These calculated values have been blurred a little, so none is exact

SiGe, ordered as zinc blende (the real alloy is random), interstitial H atom [+1]
functional: approximate HSE06
migration enthalpy (in all three dimensions): 0.37 eV